Estimates from a network trained on simulations for known or invented materials (not simulated directly).

ML-r2SCAN with HSE06's shift gives (SiO2)0.482(Al2O3)0.176(BaO)0.341 glass (remark: a learned potential made the glass; this method failed a lab check) an estimated band gap energy by the Tauc method of 6.1 eV.
ML-r2SCAN+rVV10 with HSE06 band edges gives TiSi(001) [Pnma] on top of La2SiO5(010) [P2_1/c] (remark: this method failed a lab check) an n-SBH of 2.0 eV.
ML-RPBE gives a (001) slab of TaAl in Cmcm a ΔE_O (RPBE) of -1.8 eV.
ML-r2SCAN gives a (010) slab of YGaSi2 in P2_1/m a WF of 4.1 eV.
ML-r2SCAN+rVV10 gives (TiO2)0.458(Al2O3)0.205(HfO2)0.337 glass (remark: a learned potential made the glass) a Young's modulus of elasticity of 143 GPa.
ML-r2SCAN gives Zr6Cu3B2Sb7 in P-4m2 a rigidity modulus of 67 GPa.
ML-GW (G0W0@HSE06) predicts that NaBaIrH6 in F-43m has an estimated band gap of 5.7 eV.
ML-r2SCAN gives amorphous Sb46Al33Ta21 oxynitride with 37% N (remark: a learned potential made the glass) an estimated band gap including tail states of 2.3 eV.
an ML model of a learned potential predicts that (SiO2)0.837(Sc2O3)0.11(La2O3)0.052 glass has a specific mass of 2.8 g/cc.
ML-r2SCAN predicts that Pr2Ir3Si5 in Ibam has a K_0 of 166 GPa.
ML-r2SCAN gives a (100) slab of AgScCl4 in Cmmm a VBM depth below vacuum of 6.6 eV.
ML-r2SCAN+rVV10 predicts that a (10-1) slab of Au3Sn2Bi2 in C2/m has a WF of 4.3 eV.
ML-r2SCAN gives an amorphous SiO2/HfO2 gate stack with 75% Ga–25% In oxide dipole layer (remark: a learned potential made the glass; this method failed a lab check; the HfO2 is largely crystalline) a ΔV_th of 0.05 V.
ML-PBEsol predicts that a (2-1-12) slab of Mn2Ni7 in P-31m has a WF of 4.8 eV.
ML-r2SCAN+rVV10 gives amorphous Si79B14P7 oxide (remark: a learned potential made the glass) a formation energy per atom of -2.9 eV atom⁻¹.
ML-HSE06 + SOC gives the InAs0.875Sb0.125–In0.5Al0.5As0.75Sb0.25 heterointerface on InAs(001) (remark: this method failed a lab check) a valence band lineup (first layer measured from the second layer) of 0.1 eV.
ML-r2SCAN gives the (010) surface of Cs3BSe3O12 in P21/c (from the bulk band edges) a VBM depth below vacuum of 7.4 eV.
ML-HSE06 predicts that an interstitial H atom in AlGePo in R-3m (remark: further charges may be stable) has a (1+/0) level relative to the valence band maximum of 0.2 eV.
ML-HSE06 predicts that LaGaGe2O7 in C2 has a high-frequency dielectric constant of 3.4.
ML-r2SCAN+rVV10 gives AgCdAlTe3 in C2 a m_h of 0.6 m₀.
ML-r2SCAN predicts that Rb5InPb8 in R-3m has a K_0 of 15 GPa.
ML-HSE06 gives Zr on Er's site in NaErS2 in R-3m (remark: further charges may be stable; 4f levels left out) a (1+/0) level relative to the valence band maximum of 2.5 eV.
ML-r2SCAN with hybrid band edges predicts that amorphous Sm0.9Ta0.1O1.6 on Si (remark: a learned potential made the glass; this method failed a lab check; 4f levels left out) has a CBO (insulator relative to the semiconductor) of 1.6 eV.
ML-r2SCAN+rVV10 gives a Cu(001) coating on TiAl-terminated Ti3AlC(001) (antiperovskite type) (remark: this method failed a lab check) a work of separation of 3.2 J/m2.
ML-r2SCAN gives SrCaCr2O8 in I-4m2 (at a temperature of 300 K) a lattice thermal conductivity κ_l in the absence of isotopic disorder of 2.6 W/m·K.
ML-r2SCAN with HSE06 band edges gives V3Ir on top of c-BN(110) (remark: this method failed a lab check) an n-SBH of 3.0 eV.
ML-HSE06 predicts that Ba4Hf3O10 in P1 has a high-frequency dielectric constant of 4.0.
ML-r2SCAN with HSE06 band edges gives antisite Co on the vanadium sublattice in CoV2O6 in C2/m (remark: further charges may be stable) a (1+/0) level relative to the valence band maximum of 1.0 eV.
ML-r2SCAN+rVV10 gives a (001) slab of CeYHf6N8 in P2_1 a γ_surf of 1.8 J/m2.
ML-r2SCAN gives LaSbP4 in P21/m a static dielectric constant of 18.
ML-r2SCAN+rVV10 gives amorphous Al66Ti18La16 oxide (remark: a learned potential made the glass) a gravimetric density of 4.0 g/cc.
ML-r2SCAN gives the (010) surface of Li3SbO4 in P2/c a γ_surf of 0.9 J/m2.